Estimates, from a fitted model

compound | ML-estimated high-frequency dielectric constant
LaSrPO 6.5
As2Hg2Pb2S13Sc4 7.8
GaCo3F12 2.56
Li2AlGaTe2S2 5.3
Zn2S3O8 2.97
LaWFO4 (Pc) 3.92
Mn2Fe4Ge5O18 3.86
Co2Cl6 4.42